Surrogate-model predictions

ML-estimated r2SCAN+rVV10 predicts that the Ca(111)/fluorite-type NiSi2(111) interface (remark: this method has passed no lab check, and failed one on pairs that react) has a work of separation of 2.71 J m-2.
ML-estimated r2SCAN+rVV10 predicts that cubic LaRu2(100) grown on rhombohedral Ti5Al2C3(0001) has a work of separation of 3.94 J m-2.
ML-estimated r2SCAN+rVV10 predicts that Pnnm CrB4(100) on Fm-3m Pt(100) has a work of separation of 5.17 J m-2.
ML-estimated r2SCAN+rVV10 gives orthorhombic CaBr2(110) grown on half-Heusler TmNiSb(110) a work of separation of 0.74 J m-2.
ML-estimated r2SCAN+rVV10 gives tetragonal SnF4(001) grown on rock-salt NaI(100) a work of separation of 0.19 J m-2.
ML-estimated r2SCAN+rVV10 predicts that Pm-3m K3OI(110) on F-43m BeSe(100) has a work of separation of 0.42 J m-2.
ML-estimated r2SCAN+rVV10 gives tetragonal TiH2(101) grown on hexagonal MoS2(0001) (remark: this method failed a lab check: work of separation) a work of separation of 1.26 J m-2.
ML-estimated r2SCAN+rVV10 predicts that Fd-3m LaRu2(100) on P3121 BaZnO2(01-12) (remark: this method failed a lab check: work of separation) has a work of separation of 1.65 J m-2.
ML-estimated r2SCAN+rVV10 gives Pmmn TaNi3(010) on Fm-3m Ag(110) a work of separation of 3.24 J m-2.
ML-estimated r2SCAN+rVV10 predicts that Immm K2PtS2(001) on I4/mmm Bi2O2Te(112) has a work of separation of 0.62 J m-2.
ML-estimated r2SCAN+rVV10 predicts that cubic MgPd(100) grown on hexagonal Li3As(0001) (remark: this method failed a lab check: work of separation) has a work of separation of 1.56 J m-2.
ML-estimated r2SCAN+rVV10 gives Pmmn Cu3Sn(021) on Pnnm Zr2Se(010) a work of separation of 2.49 J m-2.
ML-estimated r2SCAN+rVV10 gives NiAl(110) on Sr-ended SrHfO3(010) (orthorhombic perovskite structure) (remark: this method failed a lab check: a work of adhesion's change between two substrates) a work of separation of 1.09 J m-2.
ML-estimated r2SCAN+rVV10 predicts that C15 NdMg2(100) grown on cubic PdCu3(110) has a work of separation of 2.99 J m-2.
ML-estimated r2SCAN+rVV10 gives hexagonal MnSb(10-10) grown on tetragonal BaTiO3(100) (remark: this method failed a lab check: work of separation) a work of separation of 0.62 J m-2.
ML-estimated r2SCAN+rVV10 gives tetragonal TiAl3(001) grown on cubic RbBr(100) (remark: this method failed a lab check: work of separation) a work of separation of 0.36 J m-2.
ML-estimated r2SCAN+rVV10 gives tetragonal W5Si3(101) grown on fcc Pt(111) a work of separation of 4.91 J m-2.
ML-estimated r2SCAN+rVV10 predicts that C15 YNi2(110) grown on hexagonal Nb3Se4(10-10) has a work of separation of 2.22 J m-2.
ML-estimated r2SCAN+rVV10 gives the Ca(001)/scheelite-type SrMoO4(001) interface (remark: this method failed a lab check: a work of adhesion's change between two substrates) a work of separation of 1.06 J m-2.
ML-estimated r2SCAN+rVV10 gives the Cu3Au(111)/Mo-terminated rhombohedral MoB2-type MoB2(0001) interface (remark: this method has passed no lab check, and failed one on pairs that react) a work of separation of 3.82 J m-2.
ML-estimated r2SCAN+rVV10 predicts that tetragonal Sr4As2O(001) grown on tetragonal LiOH(001) has a work of separation of 0.8 J m-2.
ML-estimated r2SCAN+rVV10 gives cubic NaCl(110) grown on rhombohedral LaAlO3(01-12) a work of separation of 0.71 J m-2.
ML-estimated r2SCAN+rVV10 predicts that hexagonal NiSb(0001) grown on fcc Pb(100) has a work of separation of 2.17 J m-2.
ML-estimated r2SCAN+rVV10 predicts that trigonal HfTe2(0001) grown on hexagonal AuSn(0001) has a work of separation of 0.74 J m-2.
ML-estimated r2SCAN+rVV10 predicts that fcc Cu(111) grown on orthorhombic Gd3GaO6(110) (remark: this method failed a lab check: work of separation) has a work of separation of 0.96 J m-2.
ML-estimated r2SCAN+rVV10 gives hexagonal Ti2AlC(0001) grown on hexagonal PrBr3(11-20) (remark: this method failed a lab check: work of separation) a work of separation of 1.27 J m-2.
ML-estimated r2SCAN+rVV10 predicts that monoclinic TaSe3(10-1) grown on rhombohedral PtTe(0001) has a work of separation of 0.32 J m-2.
ML-estimated r2SCAN+rVV10 gives bcc Cs(110) grown on orthorhombic Ti3B4(001) a work of separation of 0.37 J m-2.
ML-estimated r2SCAN+rVV10 gives the Pt(001)/Ga2O3(11−20) (corundum type) interface (remark: this method failed a lab check: a work of adhesion's change between two substrates) a work of separation of 1.42 J m-2.
ML-estimated r2SCAN+rVV10 predicts that Cmcm ScSi(010) on P213 PdGa(110) has a work of separation of 2.82 J m-2.
ML-estimated r2SCAN+rVV10 gives hexagonal Ru(10-10) grown on cubic CoSi2(111) a work of separation of 4.35 J m-2.
ML-estimated r2SCAN+rVV10 gives antifluorite Rh2P(100) grown on cubic Nb3Sn(110) a work of separation of 5.58 J m-2.